These calculated values have been blurred a little, so none is exact

polar orthorhombic HfO₂ [Pca2₁, No. 29], Hf-vacancy-assisted migration of Hf-site W, 2- charge state
functional: approximate DFT-HSE06
barrier to migration in the [1 0 0] direction: 3.09 eV

sapphire (Al₂O₃), Cl_O-C_Al complex
functional: approximate DFT-HSE06
remark: C_Al–Cl_O can rearrange into a lower defect
E_bind ((C_Al-Cl_O)¹⁺ formed from C_Al⁰ + Cl_O¹⁺, positive if bound): 1.62 eV

cubic GaAs, C_As-Be_Ga complex
functional: approximate DFT-HSE06
E_bind (neutral pair from neutral constituents, positive if bound): -0.49 eV

anatase TiO₂ [I4₁/amd, No. 141], interstitial Mo (Moᵢ) diffusion, 4+ charge state
functional: approximate DFT-r2SCAN
remark: If the spin changes on the way, to 2 unpaired electrons, the barrier in r2SCAN could be as low as 1.45 eV; If the spin changes on the way, to 2 unpaired electrons, the barrier in HSE06 could be as low as 1.45 eV
ΔE_m for 3D migration: 1.84 eV

TaN [P-6m2], Mo migration by the vacancy mechanism, WC-type, on Ta's site, paired with a vacancy of Ta
functional: approximate DFT-r2SCAN
migration energy in the (0 0 1) plane: 3.9 eV

cubic BAs [F-43m, No. 216], V_B-V_As complex
functional: approximate DFT-HSE06
remark: v_As–v_B(-2) can rearrange into a lower defect; v_As–v_B can rearrange into a lower defect
(2−/3−) triple acceptor level above the valence band: 1.92 eV

wurtzite GaN [P6₃mc, No. 186], Beᵢ-Sc_Ga complex
functional: approximate DFT-HSE06
remark: at or just beyond a band edge in HSE06
(2+/1+) double donor level above the valence band: 2.83 eV

zinc-blende SiGe [F-43m], As on Si's site next to interstitial H, an ordered alloy
functional: approximate DFT-HSE06
remark: As_Si–H_i can rearrange into a lower defect
E_bind ((As_Si-Hᵢ)²⁺ formed from As_Si¹⁺ + Hᵢ¹⁺, positive if bound): -0.54 eV

cubic GaSb, Zn_Ga-Zn_Ga complex
functional: approximate DFT-HSE06
E_bind ((Zn_Ga-Zn_Ga)²⁻ formed from Zn_Ga¹⁻ + Zn_Ga¹⁻, positive if bound): 0.23 eV

wurtzite BeO [P63mc], Li on Be's site next to interstitial H
functional: approximate DFT-HSE06
(1+/0) donor level above the valence band: 0.17 eV

4H-SiC [P6₃mc, No. 186], Sc_Si-Ga_Si complex
functional: approximate DFT-HSE06
E_bind (neutral pair from neutral constituents, positive if bound): 0.67 eV

beta-Ga2O3 [C2/m], Ge on Ga's site next to a vacancy of O
functional: approximate DFT-HSE06
remark: Ge_Ga–v_O(+3) has rearranged away from the named sites
E_bind ((Ge_Ga-V_O)³⁺ formed from Ge_Ga¹⁺ + V_O²⁺, positive if bound): -0.32 eV

zinc-blende BN [F-43m, No. 216], interstitial Cl (Clᵢ) diffusion, 1+ charge state
functional: approximate DFT-HSE06
ΔE_m for 3D migration: 3.47 eV

hexagonal La₂O₃ [P-3m1, No. 164], Oᵢ-Si_La complex
functional: approximate DFT-HSE06
E_bind (neutral pair from neutral constituents, positive if bound): 2.17 eV

Si-I, Pt_Si-Al_Si complex
functional: approximate DFT-HSE06
acceptor ionization energy (0/1−): 0.91 eV

2H-WS₂ [P6₃/mmc, No. 194], Mo_W-C_S complex
functional: approximate DFT-HSE06
E_bind ((C_S-Mo_W)²⁻ formed from C_S²⁻ + Mo_W⁰, positive if bound): 0.14 eV